crystal  symmetry  functional  hydrostatic bulk modulus [GPa]
Co1 P1 Ta2  P2<sub>1</sub>/m, no. 11  ML-r2SCAN  250